{"compound": "FeIn4", "space_group": "I4/mmm, tetragonal", "method": "ML-r2SCAN", "phonon-limited resistivity at 300 K [μΩ cm]": 24.5}
{"compound": "Ti16C5N3", "space_group": "R-3m", "method": "ML-PBEsol", "phonon-limited resistivity at 300 K [μΩ cm]": 63}